Estimated by a model fitted to DFT

Ta-terminated ε-Fe2N-structured Ta2N(10−11)/Ce(111) interface; ML-predicted r2SCAN+rVV10 (remark: this method has passed no lab check, and failed one on pairs that react); interfacial work of separation: 3.8 J m⁻²